Predictions of a model fitted to DFT (not first-principles results).

When the (001) face of Ca(SeCN)2 (C2/c) is calculated with ML-r2SCAN meta-GGA, the estimated surface band gap is 3.36 eV.